Approximate values: calculated results with some random noise added.

Here the solute segregation energy ΔE_seg referenced to a bulk-like site in Si for Cu in an interfacial interstitial site of the Ge-on-Si(111) heterostructure (impurity sheet density 1.95×10¹⁴ cm⁻²) (remark: another sort of site lies lower) is given by approximate HSE as 0.01 eV.
Going by approximate HSE, the binding energy Eb for neutral pair from neutral constituents (positive means attraction) for N on C's site next to O on C's site in 3C-SiC (F-43m) should be about -0.30 eV.
The approximate PBE0 number for the charge-state transition level (+/2+) referenced to the VBM of a silicon–iron defect pair (Si_Ga–Fe_Ga) in beta-gallium oxide is 0.76 eV.
Applied to a hydrogen–carbon defect pair (Hᵢ–C_B) in c-boron nitride, approximate r²SCAN gives the binding energy Eb for (C_B-Hᵢ)[2+] from C_B[+] + Hᵢ[+] (positive means attraction) as -0.3 eV.
Approximate r²SCAN activation barrier for 3D migration (upper bound) for zirconium interstitial migration in aluminum nitride (AlN) (+4 charge state) (remark: In r2SCAN a form with the displaced host atom further from the guest, or the host further rearranged, lies up to 0.6 eV below the lowest compact form): 2.02 eV.
Approximate r²SCAN predicts the energy for Ge-site substitution in the second Si₀.₇₅Ge₀.₂₅ atomic layer with respect to the main interfacial site for N in place of Ge or Si at the interface of Si0.75Ge0.25 on Si(110) (1.19×10¹⁴ per cm²) (remark: another sort of site lies lower; the alloy is an ordered stand-in) to be 0.0 eV.
For Ga on Si's site next to Sn on Si's site in alpha-quartz SiO2 (P3221) (remark: the host may rearrange around Ga_Si–Sn_Si(+1)), approximate PBE0 gives the charge-state transition level (0/+) referenced to the VBM as about 0.86 eV.
With the approximate HSE functional, the binding energy Eb for neutral pair from neutral constituents (positive means attraction) for a fluorine–germanium defect pair (Fᵢ–Ge_Si) in 4H-silicon carbide works out to about 0.6 eV.
The entry for a zirconium–lanthanum defect pair (Zr_Hf–La_Hf) in m-hafnium oxide records the approximate HSE charge-state transition level (−/0) referenced to the VBM as about 0.76 eV.
Using approximate r²SCAN+rVV10 with HSE06 band edges, we find that the VBM of GeSe relative to Bi₂Se₃ for Bi2Se3 on GeSe (remark: unreliable, as it has next to no gap; this method failed a lab check: barrier for holes) is 1.60 eV.
This section concerns Fe substituting for Al or Ga at the Al₀.₂₅Ga₀.₇₅As/GaAs(001) interface (impurity sheet density 1.56×10¹⁴ cm⁻²), whose site energy w.r.t. the main interface site (substituting for Ga, 1st GaAs atomic layer) in approximate HSE is about 0.03 eV.
Result for Mg on amorphous Al2O3 (remark: a learned potential made the glass), approximate r²SCAN level, unrelaxed work of separation: 1.1 J/m^2.
For the Hf/CdTe(001) interface (remark: this method failed a lab check: a barrier's change between two contacts on one III–V crystal; this method failed a lab check: a barrier's change between two nitrides or other such compounds on Si or Ge), we find the approximate r²SCAN with HSE06 band edges barrier height ΦBn to be about 0.71 eV.
The approximate HSE value of the binding energy Eb for neutral pair from neutral constituents (positive means attraction) for a vacancy–aluminum defect pair (V_C–Al_Si) in 3C-silicon carbide (remark: Al_Si(0) may not be converged) is 2.9 eV.
We report the approximate HSE binding energy Eb for (Be_Ga-C_As)[2−] from Be_Ga[−] + C_As[−] (positive means attraction) for a carbon–beryllium defect pair (C_As–Be_Ga) in CuAu-type In₀.₅Ga₀.₅As (atomically ordered alloy) as about -0.5 eV.
As for a niobium–lanthanum defect pair (Nb_Hf–La_Hf) in monoclinic hafnium oxide (P2₁/c, No. 14), the binding energy Eb for (La_Hf-Nb_Hf)[+] from La_Hf[0] + Nb_Hf[+] (positive means attraction) with approximate HSE comes out at -0.02 eV.
In the case of Pm-3m Fe4N(110) on P-4m2 HgCdTe2(100) [zincblende (110)] (remark: this method failed a lab check: a barrier's change between two metals on one substrate), the barrier height ΦBp from approximate r²SCAN+rVV10 with HSE06 band edges is about 0.75 eV.
As for an oxygen dopant on a nitrogen site (O_N) in zinc-blende boron nitride, the metastable charge-state transition level (−/0) under the CBM with approximate HSE comes out at 0.7 eV.
